{"formula": "Pt3Sn(111) coating on CaF2(110) (fluorite structure)", "xc": "ML-r2SCAN+rVV10 with HSE06 band edges", "electron Schottky barrier [eV]": 4.92}
{"formula": "monoclinic La2Pd4Ta", "sg": "C2/m", "xc": "ML-DFT (r2SCAN)", "predicted E_gap [eV]": 0.00}
{"formula": "orthorhombic Th2ScAl3Cu2", "sg": "Pmmm", "xc": "ML-DFT (r2SCAN)", "plasma frequency ωp [eV]": 3.26}
{"formula": "AlGaSb2(110)–La2Sb interface", "xc": "ML-DFT (r2SCAN)", "γ_int [J/m2]": -0.71}
{"formula": "monoclinic MoCr2Pt9", "sg": "Pc", "xc": "ML-DFT (r2SCAN)", "ΔHf [eV/atom]": -0.29}
{"formula": "monoclinic Ni2Pt", "sg": "C2/m", "case": "(11-2) surface plane", "xc": "ML-DFT (r2SCAN)", "E_vac − EF [eV]": 5.00}
{"formula": "orthorhombic Ba2CdSb2", "sg": "Ibam", "case": "(101) surface plane, from the bulk band edges", "xc": "ML-hybrid DFT (HSE06)", "ionization potential [eV]": 3.54}
{"formula": "triclinic Mg8TaTi2AuO16", "sg": "P1", "xc": "ML-DFT (r2SCAN)", "direction-averaged phonon thermal conductivity of the isotopically pure crystal at 300 K from the Boltzmann transport equation with r2SCAN [W/(m·K)]": 5.5}
{"formula": "tetragonal Zn2NbAl", "sg": "P4/mmm", "xc": "ML-DFT (r2SCAN)", "electrical resistivity at 300 K [μΩ·cm]": 7.7}
{"formula": "RuAl(110) coating on Ni2Si(100) (Co2Si structure)", "xc": "ML-r2SCAN+rVV10", "remark": "this method failed a lab check", "work of separation [J/m2]": 3.92}
{"formula": "melt-quenched amorphous Si0.32C0.68 (2.719 g/cc)", "xc": "ML-r2SCAN+rVV10", "remark": "a learned potential made the glass", "Young's modulus [GPa]": 266}
{"formula": "amorphous W41P34Hf25 oxide", "xc": "ML-r2SCAN+rVV10", "remark": "a learned potential made the glass", "density ρ [g/cm³]": 5.05}